These calculated values have been blurred a little, so none is exact

approximate HSE06 run on monoclinic HfO2, Si on Hf's site finished: ε(0/-1) − E_V = 4.73 eV